Estimated by a model fitted to DFT

ML-r2SCAN+rVV10 gives W2C(111)/Na2PtO2(011) (remark: this method failed a lab check: work of separation) a work of separation W_sep of 1.4 J m⁻².
ML-r2SCAN+rVV10 predicts that AlB2-type YSi2(10-10)/ZnSb2O6(101) (remark: this method failed a lab check: work of separation) has a work of separation W_sep of 1.9 J m⁻².
ML-r2SCAN+rVV10 predicts that Sn(100) deposited on C54-structured TiSi2(111) (remark: this method has passed no lab check, and failed one on pairs that react) has a work of separation W_sep of 1.1 J m⁻².
ML-r2SCAN+rVV10 predicts that Pm-3m Sr3SnO(110) on P63/m Ti3Se4(10-10) has a work of separation W_sep of 1 J m⁻².